{"compound": "50.9Ta2O5-27.7Al2O3-21.4SiO2 glass (mol%)", "method": "ML-DFT-HSE06", "remark": "a learned potential made the glass", "predicted electronic gap counting tail states [eV]": 4.8}
{"compound": "85.9SiO2-8.7Al2O3-5.4TiO2 glass (mol%)", "method": "ML-DFT-r2SCAN", "remark": "a learned potential made the glass", "predicted electronic gap counting tail states [eV]": 3.6}
{"compound": "Si0.97Ti0.03O1.24N0.507 glass", "method": "ML-DFT-r2SCAN", "remark": "a learned potential made the glass", "predicted electronic gap counting tail states [eV]": 2.4}
{"compound": "Ga17As16Te42Se25 glass", "method": "ML-r2SCAN+D3", "remark": "a learned potential made the glass", "predicted band gap Eg excluding band-tail states [eV]": 1.1}
{"compound": "amorphous As18Si17Sb7Te50Se8", "method": "ML-r2SCAN+D3", "remark": "a learned potential made the glass", "predicted band gap Eg excluding band-tail states [eV]": 1.2}
{"compound": "As6Ta6S88 glass", "method": "ML-r2SCAN+D3", "remark": "a learned potential made the glass", "predicted band gap Eg excluding band-tail states [eV]": 2.1}
{"compound": "40.2Y2O3-23.8Al2O3-36.1SiO2 glass (mol%)", "method": "ML-DFT-r2SCAN", "remark": "a learned potential made the glass", "predicted electronic gap counting tail states [eV]": 4.4}
{"compound": "amorphous As25Te75", "method": "ML-r2SCAN+D3", "remark": "a learned potential made the glass", "predicted band gap Eg excluding band-tail states [eV]": 0.9}